# Surrogate-model predictions for known or invented materials

crystal	space group	functional	m*_DOS,h [mₑ]
Cl8Na5Ti	Cmmm	ML-r2SCAN+U+rVV10	10
O6Pt2Zr	P-31m	ML-DFT (r2SCAN)	11